Approximate values from a learned model for known or invented materials (not first-principles results)

Within ML-DFT-HSE06, the (112) surface of ThMnO4 (I41/amd) (from the bulk band edges) is found to have an ionisation energy of 7.3 eV. Cd2ZnO3 (100) (Cmc21, No. 36) (from the bulk band edges) was studied in ML-DFT-r2SCAN, where its ionisation energy equals 5.8 eV. Within ML-DFT-r2SCAN, the (010) surface of Ba7CaSb4H4 (Amm2) (from the bulk band edges) is found to have an ionisation energy of 3.1 eV. TaAlSr4O8 (010) (Cmmm, No. 65) (from the bulk band edges) was studied in ML-DFT-HSE06, where its ionisation energy equals 4.5 eV. NbRa2Po3N (110) (Cmcm, No. 63) (from the bulk band edges) was studied in ML-DFT-HSE06, where its ionisation energy equals 4.4 eV. Within ML-DFT-HSE06, the (221) surface of CaLaGa3O7 (Cmm2) (from the bulk band edges) is found to have an ionisation energy of 7.6 eV. Within ML-DFT-r2SCAN, ZnMg31O32 (211) (Pm-3m, No. 221) (from the bulk band edges) is found to have an ionisation energy of 5.7 eV. SnAl2O5 (110) (C2/c, No. 15) (from the bulk band edges) was studied in ML-DFT-r2SCAN, where its ionisation energy equals 7.7 eV. Within ML-DFT-HSE06, NiMnF5 (010) (C2/c, No. 15) (from the bulk band edges) is found to have an ionisation energy of 8.8 eV. SnSrTeSe (110) (Pmm2, No. 25) (from the bulk band edges) was studied in ML-DFT-HSE06, where its ionisation energy equals 4.1 eV. calcia (110) (Fm-3m, No. 225) (from the bulk band edges) was studied in ML-DFT-r2SCAN, where its ionisation energy equals 4.4 eV. The (010) surface of Mg2AsPO7 (Cm) (from the bulk band edges) was studied in ML-DFT-r2SCAN, where its ionisation energy equals 7.2 eV. The (-112) surface of Sn3TiO8 (P-1) (from the bulk band edges) was studied in ML-DFT-r2SCAN, where its ionisation energy equals 8.1 eV. ErKCl4 (010) (P2/c, No. 13) (from the bulk band edges) was studied in ML-DFT-HSE06 (remark: 4f levels left out), where its ionisation energy equals 7.9 eV. Within ML-DFT-r2SCAN, MnLiS2 (100) (Pnnm, No. 58) (from the bulk band edges) is found to have an ionisation energy of 5.6 eV. The (111) surface of WNBr3 (Pmmn) (from the bulk band edges) was studied in ML-r2SCAN+rVV10, where its ionisation energy equals 6.8 eV.